amorphous B₂O₃–SnO₂–In₂O₃–Ga₂O₃ (25.2 mol% B₂O₃, 47.3 mol% SnO₂, 15.3 mol% In₂O₃, 12.2 mol% Ga₂O₃) / ML-r²SCAN+rVV10 (remark: a learned potential made the glass) / Young's modulus: 101 GPa
amorphous Cu₇₁Sc₂₉ (at.%) / ML-r²SCAN (remark: a learned potential made the glass; the modulus is about 15% above a fully relaxed glass's) / Young's modulus: 77 GPa
amorphous Si₀.₆₅Sr₀.₃₅O₀.₄₁N₀.₈₃ / ML-r²SCAN+rVV10 (remark: a learned potential made the glass) / Young's modulus: 111 GPa
amorphous Fe₇₅B₁₁P₁₄ (at.%) / ML-r²SCAN (remark: a learned potential made the glass; the modulus is about 15% above a fully relaxed glass's) / Young's modulus: 157 GPa
amorphous Ta₀.₆₅Hf₀.₃Y₀.₀₅O₁.₇₃N₀.₃₈ / ML-r²SCAN+rVV10 (remark: a learned potential made the glass) / Young's modulus: 127 GPa
amorphous B₂₁H₄₈Si₃₁ (density 2.179 g/cm³) / ML-r²SCAN+rVV10 (remark: a learned potential made the glass) / Young's modulus: 113 GPa
amorphous In24Ge15S32Se29 / ML-r²SCAN+rVV10 (remark: a learned potential made the glass) / Young's modulus: 29.9 GPa
amorphous Au₃₃W₃₁B₁₅P₂₁ (at.%) / ML-r²SCAN (remark: a learned potential made the glass; the modulus is about 15% above a fully relaxed glass's) / Young's modulus: 112 GPa